Estimates for ideal, clean interfaces

Calculations on cubic antiperovskite Ca₃PN(100) on matlockite-type BaHCl(001) with ML-predicted r2SCAN+rVV10 yield an ideal work of separation (W_sep) of 0.48 J/m².
Calculations on hexagonal Pt₂Ge(101̄0) on orthorhombic Pd₂B(101) with ML-predicted r2SCAN+rVV10 yield an ideal work of separation (W_sep) of 3.23 J/m².
Calculations on tetragonal BaO₂(001) on tetragonal Si₃Ge(110) [diamond structure (100)] with ML-predicted r2SCAN+rVV10 yield an ideal work of separation (W_sep) of 2.28 J/m².
Calculations on monoclinic Ni₃Sn₄(001) on cubic BaSnO₃(100) with ML-predicted r2SCAN+rVV10 (remark: this method failed a lab check: work of separation) yield an ideal work of separation (W_sep) of 1.57 J/m².
Calculations on tetragonal SrNb₄O₆(001) on hexagonal NbAu₂(112̄0) with ML-predicted r2SCAN+rVV10 yield an ideal work of separation (W_sep) of 1.73 J/m².
With ML-predicted r2SCAN+rVV10, we obtain for Fd-3m LiGa(100) on Im-3m Li(111) an ideal work of separation (W_sep) of 1.45 J/m².
Calculations on trigonal SiTe₂(011̄1) on hexagonal ZrB₂(101̄1) with ML-predicted r2SCAN+rVV10 yield an ideal work of separation (W_sep) of 1.9 J/m².
Calculations on cubic YIr₂(110) on hexagonal Pt₂Ge(101̄0) with ML-predicted r2SCAN+rVV10 yield an ideal work of separation (W_sep) of 3.91 J/m².
Calculations on L12 NbRh₃(110) on orthorhombic YCrO₃(001) with ML-predicted r2SCAN+rVV10 (remark: this method failed a lab check: work of separation) yield an ideal work of separation (W_sep) of 2.79 J/m².
With ML-predicted r2SCAN+rVV10, we obtain for tetragonal Nb₅Ge₃(211) on tetragonal Ba₂OTe(001) (remark: this method failed a lab check: work of separation) an ideal work of separation (W_sep) of 0.7 J/m².
With ML-predicted r2SCAN+rVV10, we obtain for CsCl-type TbMg(100) on tetragonal Ir₃Si(001) an ideal work of separation (W_sep) of 4.73 J/m².
With ML-predicted r2SCAN+rVV10, we obtain for cubic Co₂MnSi(110) on cubic VFeSb(100) (remark: this method failed a lab check: work of separation) an ideal work of separation (W_sep) of 3.1 J/m².
With ML-predicted r2SCAN+rVV10, we obtain for D019 Ti₃Al(0001) on wolframite-type ZnWO₄(110) (remark: this method failed a lab check: work of separation) an ideal work of separation (W_sep) of 3.1 J/m².
Calculations on CaF2-type NiSi₂(110) on hexagonal AuSn(0001) with ML-predicted r2SCAN+rVV10 yield an ideal work of separation (W_sep) of 1.93 J/m².
Calculations on tetragonal CuAu(001) on cubic Ir(100) with ML-predicted r2SCAN+rVV10 yield an ideal work of separation (W_sep) of 4.67 J/m².
Calculations on hexagonal NiSb(101̄1) on tetragonal InGaAs₂(100) [zincblende (110)] with ML-predicted r2SCAN+rVV10 (remark: this method failed a lab check: work of separation) yield an ideal work of separation (W_sep) of 1.39 J/m².